LiAl(IO<sub>3</sub>)<sub>4</sub> [#2], (100) face, from the bulk band edges
functional: ML-HSE06
ionization potential: 8.21 eV

YScS<sub>3</sub> [#62], (100) face, from the bulk band edges
functional: ML-r²SCAN
ionization potential: 6.16 eV

AgBiZrS<sub>4</sub> [#74], (101) face, from the bulk band edges
functional: ML-r2SCAN+rVV10
ionization potential: 4.66 eV

Ca<sub>4</sub>SnO<sub>5</sub> [#164], (01-16) face, from the bulk band edges
functional: ML-HSE06
ionization potential: 3.50 eV

Rh2(SeO4)3 [P21/c], (10-1) surface, from the bulk band edges
functional: ML-HSE06
ionization potential: 8.64 eV

Ca<sub>2</sub>Y<sub>2</sub>O<sub>2</sub>S<sub>3</sub> [#12], (20-1) face, from the bulk band edges
functional: ML-HSE06
ionization potential: 5.99 eV

calcium dichloride [#62], (210) face, from the bulk band edges
functional: ML-HSE06
ionization potential: 8.41 eV

GaGeH<sub>3</sub>CO<sub>3</sub> [#148], (10-11) face, from the bulk band edges
functional: ML-r²SCAN
ionization potential: 7.30 eV

Ca<sub>5</sub>CdO<sub>6</sub> [#12], (131) face, from the bulk band edges
functional: ML-r2SCAN+U
ionization potential: 4.56 eV

SrTiIrO<sub>6</sub> [#149], (0001) face, from the bulk band edges
functional: ML-r²SCAN
ionization potential: 3.93 eV

Er(OH)<sub>2</sub>Br [#11], (100) face, from the bulk band edges
functional: ML-HSE06
remark: 4f levels left out
ionization potential: 7.54 eV

KBa<sub>2</sub>LaF<sub>8</sub> [#119], (110) face, from the bulk band edges
functional: ML-r²SCAN
ionization potential: 7.58 eV

stillwellite-type calcium borophosphate, (10-10) face, from the bulk band edges
functional: ML-r²SCAN
ionization potential: 8.08 eV

AgScAl<sub>4</sub>Te<sub>8</sub> [#5], (100) face, from the bulk band edges
functional: ML-HSE06
ionization potential: 5.92 eV

Pr<sub>21</sub>Tl<sub>7</sub>Si<sub>3</sub>O<sub>46</sub> [#147], (0001) face, from the bulk band edges
functional: ML-HSE06
remark: 4f levels left out
ionization potential: 5.41 eV

AgMg<sub>2</sub>GaSe<sub>4</sub> [#121], (001) face, from the bulk band edges
functional: ML-HSE06
ionization potential: 7.48 eV

cadmium germanium nitride [#122], (001) face, from the bulk band edges
functional: ML-HSE06
ionization potential: 6.90 eV

Zn<sub>24</sub>TaV<sub>15</sub>O<sub>64</sub> [#8], (010) face, from the bulk band edges
functional: ML-HSE06
ionization potential: 8.27 eV

Ba3Ge6O12N2 [P-3], (11-21) surface, from the bulk band edges
functional: ML-HSE06
ionization potential: 7.69 eV

ordered RbNaSe<sub>0.5</sub>S<sub>0.5</sub> [#99], (001) face, from the bulk band edges
functional: ML-r²SCAN
ionization potential: 2.86 eV

K<sub>2</sub>Ga<sub>4</sub>O<sub>7</sub> [#14], (001) face, from the bulk band edges
functional: ML-r2SCAN+rVV10
ionization potential: 6.39 eV

C14H14O3S [P-1], (01-1) surface, from the bulk band edges
functional: ML-HSE06
ionization potential: 5.93 eV

Sr<sub>2</sub>RhVO<sub>6</sub> [#148], (10-14) face, from the bulk band edges
functional: ML-r²SCAN
ionization potential: 5.44 eV

La2AgSbO6 [P21/c], (11-1) surface, from the bulk band edges
functional: ML-HSE06
ionization potential: 5.46 eV